Properties predicted by machine learning for real and hypothetical materials (not first-principles results).

Compound	Symmetry	Method	First (lowest) plasmon energy [eV]
ZnPdPtLa2	P21/m	ML-r²SCAN	11.6